formula, space group, system, theory, remark, result
trigonal CuCa7O8, P3m1, -, ML-r²SCANh, -, formation energy -2.87 eV/atom
"TiO2-Nb2O5-PbO glass (21.6 mol% PbO and 13.6 mol% Nb2O5, balance TiO2)", -, -, ML-r²SCAN, a learned potential made the glass, static dielectric constant 29.3
monoclinic K3Ba2NpS6, C2/m, -, ML-r²SCAN, -, electronic permittivity by r2SCAN 4.47
Pm-3m YPd3(111) on Imm2 SrSi6N8(010), -, -, ML-r²SCAN+rVV10, this method failed a lab check, work of separation 2.44 J/m²
monoclinic Tl2SnGeS4, Cm, -, ML-r²SCAN, -, formation energy -0.48 eV/atom
orthorhombic CeYPaO6, Imm2, "neutral Pa monovacancy, Pa-rich", ML-r²SCAN, -, formation energy 15.47 eV
rhombohedral Zr4TlC2Bi3(10-17) surface, R-3m, -, ML-r²SCAN, -, surface energy 0.58 J/m2
tetragonal ScHf2NbNi4, I-4m2, -, ML-r²SCAN, -, bulk modulus 157 GPa